At the ML-r²SCAN level, cubic nickel palladium copper silicide NiPdCuSi (F-43m) shows an interband ε2 (5 eV) of 6.90.
At the ML-r²SCAN level, orthorhombic intermetallic BaRh<sub>4</sub>In<sub>2</sub>Sn (Fmmm) shows an interband ε2 (5 eV) of 5.78.
According to ML-r²SCAN, Ca2AgGa (Amm2) has an interband ε2 (5 eV) of 4.13.
According to ML-r²SCAN, tetragonal lanthanum iridium palladium germanide La<sub>2</sub>Ir<sub>4</sub>PdGe<sub>3</sub> (P-4m2) has an interband ε2 (5 eV) of 8.41.
According to ML-r²SCAN, tetragonal intermetallic YPd<sub>3</sub>Au<sub>4</sub> (I4/mmm) has an interband ε2 (5 eV) of 6.43.
According to ML-r²SCAN, monoclinic intermetallic TiMoRu<sub>6</sub> (Cm) has an interband ε2 (5 eV) of 10.6.
At the ML-r²SCAN level, orthorhombic intermetallic SrZnSc (Pnma) shows an interband ε2 (5 eV) of 3.74.
According to ML-r²SCAN, tetragonal intermetallic Au<sub>9</sub>Zn<sub>2</sub>Ga (P4/mmm) has an interband ε2 (5 eV) of 4.82.
According to ML-r²SCAN, hexagonal intermetallic Zr<sub>6</sub>PdBi<sub>2</sub> (P-62m) has an interband ε2 (5 eV) of 10.2.
According to ML-r²SCAN, hexagonal intermetallic SrRu<sub>2</sub>Mg<sub>3</sub> (P6/mmm) has an interband ε2 (5 eV) of 3.81.
According to ML-r²SCAN, tetragonal lanthanum nickel iridium silicide La<sub>2</sub>NiIr<sub>3</sub>Si<sub>4</sub> (P-4m2) has an interband ε2 (5 eV) of 8.48.
At the ML-r²SCAN level, tetragonal intermetallic LaPd<sub>8</sub>Ga<sub>4</sub> (I4/mmm) shows an interband ε2 (5 eV) of 6.21.
According to ML-r²SCAN, SeTa4Nb (P-3m1) has an interband ε2 (5 eV) of 14.5.
According to ML-r²SCAN, Hf2IrPt3Sn4 (P-4m2) has an interband ε2 (5 eV) of 9.4.
According to ML-r²SCAN, orthorhombic ErSi<sub>8</sub>W<sub>8</sub>N<sub>3</sub> (Amm2) has an interband ε2 (5 eV) of 13.7.
According to ML-r²SCAN, tetragonal magnesium palladium selenide Mg<sub>2</sub>PdSe (P-4b2) has an interband ε2 (5 eV) of 5.38.
At the ML-r²SCAN level, Nb4AgP2S (P-6m2) shows an interband ε2 (5 eV) of 9.5.
According to ML-r²SCAN, tetragonal lanthanum palladium copper antimonide LaPdCuSb<sub>2</sub> (P4/nmm) has an interband ε2 (5 eV) of 7.87.
At the ML-r²SCAN level, monoclinic yttrium nickel phosphide YNi<sub>3</sub>P<sub>2</sub> (C2/m) shows an interband ε2 (5 eV) of 7.92.
At the ML-r²SCAN level, monoclinic rhodium vanadium sulfide RhV<sub>4</sub>S<sub>8</sub> (C2/m) shows an interband ε2 (5 eV) of 8.24.
According to ML-r²SCAN, Zn4Ag2Cu3 (C2/m) has an interband ε2 (5 eV) of 4.32.
At the ML-r²SCAN level, tetragonal intermetallic YPd<sub>8</sub>Ga<sub>4</sub> (I4/mmm) shows an interband ε2 (5 eV) of 5.92.
At the ML-r²SCAN level, Te2Bi (I4/mmm) shows an interband ε2 (5 eV) of 2.80.
At the ML-r²SCAN level, monoclinic intermetallic Ca<sub>2</sub>La<sub>2</sub>Al<sub>11</sub>In<sub>8</sub> (P2<sub>1</sub>/c) shows an interband ε2 (5 eV) of 4.15.